* ErP₂H₆NO₆ (C2/c, no. 15): ML-r²SCAN+rVV10 (remark: 4f levels left out) estimated least direct gap 6.43 eV